| Compound | Theory | Interfacial energy γ [J m⁻²] |
|---|---|---|
| V3Sn on AlN(000-1) | ML-r²SCAN | 2.19 |
| interface between RhSn2 and ZnO(0001) | ML-r²SCAN | 1.14 |